Estimates, from a fitted model

For each compound: ML-estimated volume per atom [Å³ per atom]; ML-estimated Debye temperature [kelvins]; ML-estimated formation enthalpy [eV per atom]; ML-estimated highest phonon frequency [cm-1]; ML-estimated bulk modulus K [GPa]
KSmBP$_{2}$HO$_{9}$, 12.2 460 -2.78 1809 65
Nd$_{3}$Si$_{2}$O$_{8}$Br, 14.3 413 -3.48 1005 120
HoTeF, 23 231 -2.82 315 57
Cu$_{4}$Ag$_{4}$Cl$_{10}$O, 21 168 -0.70 453 33
Mn₁₂Ce, 13.8 384 -0.07 336 110
AlSb0.7As0.3, 27 319 -0.35 356 62
Zn$_{0.9}$Fe$_{0.1}$O, 11.9 420 -1.78 587 140
Rb$_{2}$VAs$_{5}$O$_{12}$, 16.7 260 -1.73 928 27